At the ML-r2SCAN+rVV10 level, K₃CeBi₃S₈ [No. 166] shows a conduction-band effective mass of 31 m0.
According to ML-r2SCAN, Dy6Mg3In3Ga4 [P-62m] has a bulk resistivity at room temperature of 71 μΩ-cm.
According to ML-r2SCAN, Cd₆PtFe₂ [No. 189] has a predicted bandgap energy of 0.00 eV.
According to ML-r2SCAN, a (111̄)-oriented HfO₂ surface [No. 14] has an E_vac − E_VBM of 6.86 eV.
At the ML-r2SCAN with hybrid band edges level, a B₀.₇Ca₀.₃O₁.₃₅/Ge stack (remark: a learned potential made the glass; this method failed a lab check) shows a conduction band discontinuity (B₀.₇Ca₀.₃O₁.₃₅ relative to Ge) of 3.93 eV.
According to ML-DD-RSH-CAM, a missing Se atom (VSe) in Li₂Al₂TeSe₃ [No. 5] (remark: further charges may be stable) has a (0/−1) thermodynamic transition level above the valence band edge of 3.52 eV.
According to ML-r2SCAN+U+rVV10, Cs₂KPtBr₆ [No. 2] has a hole effective mass of 6.4 m0.
According to ML-r2SCAN, the ErZn₁₂/ZnS(001) interface has an interfacial energy of 0.51 J/m².
According to ML-HSE06, Li18H17F2NO5 [P1] has a predicted bandgap energy of 5.56 eV.
At the ML-r2SCAN with HSE06 band edges level, IrSn2 on Si(111) (remark: this method failed a lab check) shows a φBn of 0.69 eV.
According to ML-r2SCAN+rVV10 with HSE06 band edges, Cl substituting for Te (ClTe) in Ba₂ZrTe₄ [No. 147] (under the most favorable growth conditions for the defect) (remark: further charges may be stable) has a midgap formation energy of 0.31 eV.
At the ML-HSE06 level, Ni₃TiO₅ [No. 12] shows a high-frequency relative permittivity of 4.95.
According to ML-r2SCAN and HSE06, Hf₂TiO₆ [No. 115] has a static dielectric constant ε0 of 38.5.
At the ML-r2SCAN level, the (100) surface of CsSi2BiO6 [I41/acd] shows a surface energy γ of 0.68 J/m².
At the ML-r2SCAN level, NaB2O2N [I-4m2] shows a formation enthalpy of -1.93 eV per atom.
At the ML-r2SCAN level, Zr6Zn4As2O21 [Pc] shows a hole effective mass of 5.5 m0.
According to ML-HSE06, Na₂Mg₂O₃ [No. 92] has a predicted bandgap energy of 4.19 eV.
At the ML-r2SCAN+rVV10 level, magnesium silicon oxide glass (Mg₀.₇Si₀.₃O₁.₃) (remark: a learned potential made the glass) shows a mass density of 2.89 g cm⁻³.
According to ML-r2SCAN+rVV10, a (210)-oriented Ba₂MgHgTe₄ surface [No. 29] has an E_vac − E_VBM of 4.92 eV.
At the ML-r2SCAN with HSE06 band edges level, Zn on B's site in Mg2B2O5 [P-1] (remark: further charges may be stable) shows a (0/−1) thermodynamic transition level above the valence band edge of 2.01 eV.
According to ML-r2SCAN+rVV10, Se-Ga-As glass (24 at.% Ga and 23 at.% As, balance Se) (remark: a learned potential made the glass) has a formation energy relative to the pure elements of -0.34 eV per atom.
According to ML-r2SCAN+rVV10, amorphous Si73Mo17Al10 oxide (remark: a learned potential made the glass) has a formation energy relative to the pure elements of -2.86 eV per atom.
According to ML-r2SCAN, Sr₃Ca₃Mg₂Mn₂As₄S₄ [No. 11] has a κL (avg., isotopically pure, 300 K, r2SCAN-BTE) of 2.66 W/(m K).
At the ML-r2SCAN+rVV10 with HSE06 band edges level, RuO₂(100) (P4₂/mnm) deposited on RbI(100) (Fm3̄m) (remark: this method failed a lab check) shows a φBn of 2.77 eV.
At the ML-r2SCAN+U level, La₂ZnTiO₆ [No. 148] shows a predicted bandgap energy of 3.57 eV.
At the ML-r2SCAN level, an amorphous SiO₂–HfO₂ dielectric stack whose Rb–Sr–O interlayer contains 10.9×10¹⁴ cations per square centimetre (50% Rb and 50% Sr) (remark: a learned potential made the glass; this method failed a lab check; the HfO2 is largely crystalline) shows a ΔVT of -1.766 V.
At the ML-r2SCAN with HSE06's shift level, silicon magnesium strontium oxide glass (Si₀.₅₂Mg₀.₃₃Sr₀.₁₅O₁.₅₂) (remark: a learned potential made the glass; this method failed a lab check) shows a predicted optical band gap (Tauc) of 6.02 eV.
According to ML-PBEsol + spin-orbit coupling, FeGe2 [Fm-3m] has a bulk resistivity at room temperature of 52 μΩ-cm.
According to ML-r2SCAN on a learned potential's paths, Cu vacancy migration in Li₂CuW₂O₈ [No. 2] (ion charge: 2, path: the easiest) has a barrier height for migration of 1.33 eV.
At the ML-r2SCAN level, the (211) surface of In3Sn [Pm-3m] shows a surface energy γ of 0.31 J/m².
According to ML-r2SCAN, MgIn₂Sn₆ [No. 12] has a predicted bandgap energy of 0.00 eV.
At the ML-r2SCAN level, the (102) surface of MgScCdMoO6 [P21] shows a surface energy γ of 1.12 J/m².